Surrogate-model predictions

ML-HSE06 gives the selenium-chromium pair (Se(O)–Cr(i)) in orthorhombic HfO2 [Pca2_1] (remark: shallow levels aren't counted) an ε(4+/5+) − E_v of 1.08 eV.